Estimates, from a fitted model

ML-estimated band gap energy [electronvolts]:
KGa(GeSe3)2 | 2.33
BeHg2Se3 | 1.13
ZnGaTlSSe3 | 1.93
CeNa19Mn3S14 | 2.69
Y2CoFe0.1Ir0.9O6 | 0.71
MgPtTe0.99Se0.01O6 | 2.58
K2SnI0.54Cl5.46 | 3.01
ZnS0.01O0.99 | 3.25
I3C | 2.44
CdGa1.8Al0.2Se4 | 2.50
Ge0.9Sn0.1S | 1.51
As1.85P0.15O3 | 4.08
Ti0.998In0.002Nb0.001O2 | 3.20
K2Tl2Fe3H3O10 | 2.11
P1.92Sn0.08Pd3S8 | 2.11
Cu0.32Bi1.92Sb0.08Se3 | 0.67
Eu2GaP2 | 0.65
NaAlGeO4 (R-3, no. 148) | 5.84
Ru0.3Pt0.7O2 (P42/mnm, no. 136) | 0.78
Ba2YIn0.9Cr0.1Te5 | 1.23
Cu2Li0.1Zn0.9O4 | 1.33
WCo2SO7 (P21, no. 4) | 3.02
Bi2Te4Ni | 0.03
RuSnSe3 | 0.63